# Values estimated by a neural network for known or invented materials (not calculations)

When Cr<sub>3</sub>V<sub>3</sub>As<sub>2</sub>S<sub>3</sub>O<sub>12</sub> in P1, triclinic is calculated with ML-r2SCAN+rVV10, the predicted energy band gap is 0.36 eV.

We ran ML-r2SCAN+U on Ag<sub>11</sub>O<sub>16</sub> in Cc, monoclinic and found that its K<sub>0</sub> is 91 GPa.

When NaMg<sub>2</sub>RhSb<sub>3</sub>O<sub>12</sub>H in I-42d, tetragonal is calculated with ML-r²SCAN, the K<sub>0</sub> is 147 GPa.

When Sc<sub>5</sub>Si<sub>3</sub> on GaN(000-1) is calculated with ML-r2SCAN with HSE06 band edges (remark: this method failed a lab check), the n-type Schottky barrier height is 0.67 eV.

We ran ML-r2SCAN+rVV10 on the neutral Va<sub>Sb</sub> defect in CdSb<sub>2</sub>S<sub>4</sub> in R-3m, rhombohedral (Sb-rich) and found that its energy of formation is 1.71 eV.

We ran ML-r²SCAN on Cu4BeZnSn2S8 in P21/c (at 300 K) and found that its lattice thermal conductivity without isotope scattering is 4.7 W/m-K.

When melt-quenched amorphous Hf–Al–O–N (32.7 at.% Hf, 5.3 at.% Al, 39 at.% O and 22.9 at.% N) is calculated with ML-r2SCAN+rVV10 (remark: a learned potential made the glass), the mass density ρ<sub>m</sub> is 9.30 g/cm^3.

We ran ML-r2SCAN+rVV10 with HSE06 band edges on the TiN(110)–1L TiS<sub>3</sub> interface (remark: this method failed a lab check) and found that its n-type Schottky barrier height is 0.16 eV.

We ran ML-r2SCAN and r2SCAN+rVV10 on In<sub>2</sub>Al<sub>6</sub>Te<sub>2</sub>SeS<sub>9</sub> in I4<sub>1</sub>md, tetragonal and found that its static relative permittivity is 7.7.

We ran ML-r2SCAN+rVV10 on Mg<sub>2</sub>BaAs<sub>2</sub> in P-3m1, trigonal and found that its predicted energy band gap is 1.41 eV.

When Al<sub>8</sub>La<sub>3</sub>Sr in R3m, rhombohedral is calculated with ML-r²SCAN, the Drude plasma energy ħΩ_p is 3.27 eV.

When TiBeGeO<sub>5</sub> in P2<sub>1</sub>, monoclinic is calculated with ML-HSE06, the predicted energy band gap is 4.56 eV.

When a (210)-oriented surface of AlMg in P2<sub>1</sub>3, cubic is calculated with ML-r²SCAN, the surface formation energy is 0.79 J/m2.

When AgSbO3/NaSbO3 on KNbO3(001) is calculated with an ML model of a dielectric-dependent hybrid+SOC (remark: this method failed a lab check), the valence band lineup (AgSbO<sub>3</sub> measured from NaSbO<sub>3</sub>) is 1.20 eV.

We ran ML-r2SCAN with HSE06 band edges on the Sc<sub>Cu</sub> defect in SnCuEr<sub>3</sub>S<sub>7</sub> in P6<sub>3</sub>, hexagonal (in the growth limit that most favours this defect) (remark: further charges may be stable) and found that its defect formation energy E^f for a mid-gap Fermi level is 1.84 eV.

We ran ML-r²SCAN on a (10-14)-oriented surface of CrAl<sub>3</sub>O<sub>6</sub> in R32, rhombohedral and found that its surface formation energy is 1.94 J/m2.